Output of a DFT surrogate.

ML-DFT (r2SCAN) run on TbPd4Al8 [I4/mmm], (110) surface finished: specific surface energy = 1.68 J/m²